Machine-learning estimates, not calculations

According to ML-predicted HSE06, a Ni_Hf substitution paired with interstitial N in m-HfO2 has a pair binding energy (Ni_Hf(-3) + N_i(-3) → Ni_Hf–N_i(-6)) of -0.96 eV.

At the ML-estimated HSE06 level, a Ni_Si substitution paired with a Na_i interstitial in 4H-SiC (P63mc) shows a binding energy (positive if they attract) (Ni_Si(-2) + Na_i(+1) → Ni_Si–Na_i(-1)) of 1.4 eV.

At the ML-predicted HSE06 level, one Al atom in place of a host Zr atom directly beside one Cd atom in place of a host Zr atom in HfZrO4 (Pc) (an ordered alloy) shows a binding energy (attraction positive) for Al_Zr(0) + Cd_Zr(-1) → Al_Zr–Cd_Zr(-1) of 1.15 eV.

At the ML-estimated HSE06 level, an Y_Si substitution beside Ag substituting for Si in Si-I shows a fixed-charge binding energy for Ag_Si(0) + Y_Si(0) → Ag_Si–Y_Si(0) of 1.75 eV.

According to estimated HSE06, Ag occupying one Si site directly beside B occupying one Si site in α-quartz SiO2 has a binding energy for E_F pinned at the valence band's top of 1.11 eV.

According to ML-HSE06, S on the O sublattice with the Cu interstitial as its nearest neighbour in α-Al2O3 (R-3c) has a complex binding energy for total charge +3 of 0.01 eV.